PbSnO₃/LaLuO₃ heterostructure, strained to SrTiO₃ (001)
functional: an ML model of a dielectric-dependent hybrid + SOC
remark: this method failed a lab check
barrier height for holes going from PbSnO₃ to LaLuO₃: 0.0 eV

PbGeO₃/KTa₀.₇₅Nb₀.₂₅O₃ heterostructure, strained to K₀.₅Na₀.₅TaO₃ (001)
functional: an ML model of a dielectric-dependent hybrid + SOC
remark: this method failed a lab check
barrier height for holes going from PbGeO₃ to KTa₀.₇₅Nb₀.₂₅O₃: 1.0 eV

SrZr₀.₅Ti₀.₅O₃/Ba₀.₅Sr₀.₅Zr₀.₂₅Hf₀.₇₅O₃ heterostructure, strained to PrScO₃ (001)
functional: an ML model of a dielectric-dependent hybrid + SOC
remark: this method failed a lab check
barrier height for holes going from SrZr₀.₅Ti₀.₅O₃ to Ba₀.₅Sr₀.₅Zr₀.₂₅Hf₀.₇₅O₃: 0.3 eV

LaGa0.75Sc0.25O3/CaHf0.25Sn0.75O3 on LaScO3(001)
functional: an ML model of a dielectric-dependent hybrid + SOC
remark: this method failed a lab check
barrier height for holes going from LaGa₀.₇₅Sc₀.₂₅O₃ to CaHf₀.₂₅Sn₀.₇₅O₃: 0.7 eV

KNbO3/KTa0.5Nb0.5O3 on Ba0.5Pb0.5Zr0.5Sn0.5O3(001)
functional: an ML model of a dielectric-dependent hybrid + SOC
remark: this method failed a lab check
barrier height for holes going from KNbO₃ to KTa₀.₅Nb₀.₅O₃: 0.1 eV

β-(Al₀.₆₂₅Ga₀.₃₇₅)₂O₃/β-(Al₀.₃₇₅Ga₀.₆₂₅)₂O₃ heterostructure, strained to β-Ga₂O₃ (001)
functional: an ML model of a dielectric-dependent hybrid + SOC
remark: this method failed a lab check
barrier height for holes going from β-Al₁.₂₅Ga₀.₇₅O₃ to β-Al₀.₇₅Ga₁.₂₅O₃: -0.1 eV

β-(Al₀.₆₂₅Ga₀.₃₇₅)₂O₃/β-Ga₂O₃ heterostructure, strained to β-Al₁.₂₅In₀.₅Ga₀.₂₅O₃ (−201)
functional: an ML model of a dielectric-dependent hybrid + SOC
remark: this method failed a lab check
barrier height for holes going from β-Al₁.₂₅Ga₀.₇₅O₃ to β-Ga₂O₃: -0.3 eV

β-Al₁.₂₅In₀.₂₅Ga₀.₅O₃/β-(Al₀.₇₅In₀.₂₅)₂O₃ heterostructure, strained to β-Ga₂O₃ (−201)
functional: an ML model of a dielectric-dependent hybrid + SOC
remark: this method failed a lab check
barrier height for holes going from β-Al₁.₂₅In₀.₂₅Ga₀.₅O₃ to β-Al₁.₅In₀.₅O₃: -0.1 eV